Estimated by a model fitted to DFT

## wurtzite AlN in P6₃mc, Scᵢ migration, singly positive
surrogate r2SCAN results
migration barrier: 1.92 eV

## bixbyite In₂O₃, As–Hf defect pair (AsO–HfIn)
estimated HSE06 results
pairing energy (As_O••••• + Hf_In• ⇌ (As_O-Hf_In)••••••, energy cost of separating the pair): -1.52 eV

## wurtzite ZnO in P63mc, As on O's site next to interstitial H
ML-HSE06 results
pairing energy (As_O′ + Hᵢ• ⇌ (As_O-Hᵢ)×, energy cost of separating the pair): 1.03 eV

## tetragonal ZrO₂ in P4₂/nmc, Niᵢ migration, singly positive
surrogate r2SCAN results
migration barrier: 1.71 eV